Surrogate-model predictions

crystal & symmetry & case & functional & remark & ε(0/-1) − E_V [eV] \\
\hline
4H-SiC & P63mc & Pt at a Si site beside C replacing a Si atom & ML-estimated HSE06 & shallow levels aren't counted & 1.5 \\